Output of a DFT surrogate (not first-principles results):

We ran ML-r²SCAN on a-SiO2-ZrO2-GeO2-P2O5 (molar ratio 58.5:20.5:18.5:2.6) (remark: a learned potential made the glass) and found that its static dielectric constant ε0 is 5.95.
When amorphous Na2O-doped SiO2 (2 mol% Na2O) is calculated with ML-r²SCAN (remark: a learned potential made the glass), the static dielectric constant ε0 is 4.04.
We ran ML-r²SCAN on a-GeO2-SiO2 (28 mol% SiO2, balance GeO2) (remark: a learned potential made the glass) and found that its static dielectric constant ε0 is 5.02.
We ran ML-r²SCAN on a-SiO2-HfO2-Al2O3 (molar ratio 67.7:29.7:2.6) (remark: a learned potential made the glass) and found that its static dielectric constant ε0 is 6.49.
We ran ML-r²SCAN on a-Nb2O5-GeO2-TiO2 (molar ratio 44.9:30.4:24.6) (remark: a learned potential made the glass) and found that its static dielectric constant ε0 is 18.7.
When amorphous Al72Zr20La6Si2 oxide is calculated with ML-r²SCAN (remark: a learned potential made the glass), the static dielectric constant ε0 is 12.4.
We ran ML-r²SCAN on amorphous La42Ta37Hf21 oxide (remark: a learned potential made the glass) and found that its static dielectric constant ε0 is 21.0.
We ran ML-r²SCAN on a-B2O3-SiO2-TiO2 (molar ratio 36.1:53.1:10.9) (remark: a learned potential made the glass) and found that its static dielectric constant ε0 is 4.05.
When amorphous Ti47Sb10S43 is calculated with ML-r²SCAN (remark: a learned potential made the glass), the static dielectric constant ε0 is 23.0.
We ran ML-r²SCAN on amorphous Ta91La9 oxide (remark: a learned potential made the glass) and found that its static dielectric constant ε0 is 19.4.
When amorphous SiO2-doped TiO2 (17 mol% SiO2) is calculated with ML-r²SCAN (remark: a learned potential made the glass), the static dielectric constant ε0 is 22.0.
We ran ML-r²SCAN on a-TiO2-SiO2-Ta2O5 (molar ratio 68.8:23.7:7.5) (remark: a learned potential made the glass) and found that its static dielectric constant ε0 is 17.8.
When amorphous As52S20Se28 is calculated with ML-r²SCAN (remark: a learned potential made the glass), the static dielectric constant ε0 is 10.8.
When amorphous Si46Y34B20 oxynitride with 30% N is calculated with ML-r²SCAN (remark: a learned potential made the glass), the static dielectric constant ε0 is 10.3.
We ran ML-r²SCAN on a-Al2O3-SiO2-Lu2O3 (molar ratio 48.4:36.1:15.6) (remark: a learned potential made the glass) and found that its static dielectric constant ε0 is 8.4.
When a-Al0.57Hf0.35W0.08O0.72N0.72 is calculated with ML-r²SCAN (remark: a learned potential made the glass), the static dielectric constant ε0 is 15.6.
We ran ML-r²SCAN on a-ZrO2-Al2O3-HfO2-SiO2 (molar ratio 66.3:12.4:11.2:10.1) (remark: a learned potential made the glass) and found that its static dielectric constant ε0 is 17.9.
We ran ML-r²SCAN on amorphous Te56Sc44 oxide (remark: a learned potential made the glass) and found that its static dielectric constant ε0 is 17.8.
When a-SiO2-PbO-TiO2-ZrO2 (molar ratio 68:15:13:4) is calculated with ML-r²SCAN (remark: a learned potential made the glass), the static dielectric constant ε0 is 7.23.
When a-Ge41S33Sb26 is calculated with ML-r²SCAN (remark: a learned potential made the glass), the static dielectric constant ε0 is 24.7.
When amorphous Ag63Mg37 oxide is calculated with ML-r²SCAN (remark: a learned potential made the glass), the static dielectric constant ε0 is 14.4.
When a-In2O3-MgO-Al2O3 (molar ratio 61.2:34.7:4.1) is calculated with ML-r²SCAN (remark: a learned potential made the glass), the static dielectric constant ε0 is 14.6.
We ran ML-r²SCAN on a-In2O3-SiO2-MgO (molar ratio 40.8:50.7:8.5) (remark: a learned potential made the glass) and found that its static dielectric constant ε0 is 11.0.
We ran ML-r²SCAN on amorphous N62Li30Ti8 oxide (remark: a learned potential made the glass) and found that its static dielectric constant ε0 is 8.3.
We ran ML-r²SCAN on amorphous Hf36Si31Al21La12 oxynitride with 46% N (remark: a learned potential made the glass) and found that its static dielectric constant ε0 is 15.6.
When amorphous In70Ga30 oxide is calculated with ML-r²SCAN (remark: a learned potential made the glass), the static dielectric constant ε0 is 15.0.
When a-La2O3-Nb2O5-HfO2 (molar ratio 56.2:22.3:21.4) is calculated with ML-r²SCAN (remark: a learned potential made the glass), the static dielectric constant ε0 is 24.0.
We ran ML-r²SCAN on a-Ta2O5-La2O3-Y2O3-SiO2 (molar ratio 60.4:21.7:6.6:11.3) (remark: a learned potential made the glass) and found that its static dielectric constant ε0 is 18.6.
We ran ML-r²SCAN on a-Se53As26Te15Sn6 (remark: a learned potential made the glass) and found that its static dielectric constant ε0 is 14.5.
When amorphous Ni39Ge28Zn20In13 oxide is calculated with ML-r²SCAN (remark: a learned potential made the glass), the static dielectric constant ε0 is 11.8.
When amorphous Ga2O3-doped SiO2 (6.4 mol% Ga2O3) is calculated with ML-r²SCAN (remark: a learned potential made the glass), the static dielectric constant ε0 is 4.21.
We ran ML-r²SCAN on a-Se46As32Ti22 (remark: a learned potential made the glass) and found that its static dielectric constant ε0 is 17.4.